Rough figures, taken from calculations and perturbed at random

{"formula": "HfO2", "case": "S interstitial with charge -2, monoclinic", "xc": "approximate r2SCAN", "remark": "r2SCAN's barrier changed by +0.62 eV from the smaller supercell to the larger, so it may not be converged in the cell's size; The r2SCAN search in 240 sites also met a path whose top is at only about 1.2 eV", "migration enthalpy (within the (1 0 0) plane) [eV]": 1.61}